Surrogate-model predictions

* wurtzite gallium nitride (space group P6₃mc), defect pair of Se on the N site and C on the N site: ML-predicted HSE06 pairing energy ((C_N–Se_N)⁰ from C_N⁻¹ + Se_N⁺¹, positive if bound) 0.5 eV
* hexagonal germanium dioxide, defect pair of N on the O site and Ca on the Ge site: estimated HSE06 pairing energy (neutral defects, positive if bound) 2.14 eV
* monoclinic gallium oxide, defect pair of Ca on the Ga site and B on the Ga site: ML-HSE06 (remark: shallow levels aren't counted) trap level E_t − E_v (0/-1) 1.26 eV
* monoclinic ordered Hf₀.₅Zr₀.₅O₂ (space group Pc), defect pair of Si on the Zr site and C on the Hf site, ordered alloy: estimated HSE06 (remark: shallow levels aren't counted) trap level E_t − E_v (-5/-6) 5.54 eV